Approximate values from a learned model for real and hypothetical materials (not first-principles results):

compound, method, remark, formation energy [eV/atom]
"amorphous manganese-hafnium-boron (62 at.% Mn, 13 at.% Hf and 25 at.% B)", ML-r2SCAN, a learned potential made the glass, -0.02
amorphous Hf42Zr42Al16 oxide, ML-r2SCAN+rVV10, a learned potential made the glass, -3.62